A fitted model's guesses (not simulated directly):

| Compound | Functional | Remark | Formation energy [eV atom⁻¹] |
|---|---|---|---|
| a-In0.07Sb0.25Te0.26Se0.42 | ML-r²SCAN+rVV10 | a learned potential made the glass | -0.2 |
| amorphous Si65Ca35 oxynitride with 56% N | ML-r²SCAN+rVV10 | a learned potential made the glass | -2.1 |
| a-Ti0.57Ta0.31Zr0.12O2.155 | ML-r²SCAN+rVV10 | a learned potential made the glass | -3.2 |
| amorphous Co0.79Zr0.13Al0.08 alloy | ML-DFT (r2SCAN) | a learned potential made the glass | 0.0 |
| amorphous Si57Ge24Ga13Ta6 oxide | ML-r²SCAN+rVV10 | a learned potential made the glass | -2.5 |
| amorphous Si47Ca32Sr21 oxide | ML-r²SCAN+rVV10 | a learned potential made the glass | -3.2 |
| a-Sn0.28Ge0.21Se0.25S0.26 | ML-r²SCAN+rVV10 | a learned potential made the glass | -0.2 |
| a-SiBaOxNy (Si:Ba = 50:50, O:N = 81:19) | ML-r²SCAN+rVV10 | a learned potential made the glass | -2.8 |